an ML model of a learned potential gives a-(MgO)<sub>0.67</sub>(SiO<sub>2</sub>)<sub>0.249</sub>(Y<sub>2</sub>O<sub>3</sub>)<sub>0.081</sub> a density ρ of 3.33 g cm⁻³.